Crystal; Space group; Method; Largest ωLO among the polar modes [cm-1]
Y3O2F4; P4_2/mnm; ML-r2SCAN+U and HSE06; 607
CdGe5Mo2O12; P312; ML-r2SCAN+U and HSE06; 837
strontium zinc chloride (SrZnCl4); Pnna; ML-r2SCAN+rVV10 and r2SCAN; 323
LiSnAsO4; Pnma; ML-r2SCAN+U and HSE06; 887
CaNb2F12; P-1; ML-r2SCAN+rVV10 and HSE06; 745
Na2MoO3(SeO3); P2_13; ML-r2SCAN; 932
Ni(SeO3)2; P2_1/c; ML-r2SCAN+U and HSE06; 835
sodium tantalum telluride (NaTaTe2); P6_3/mmc; ML-r2SCAN; 213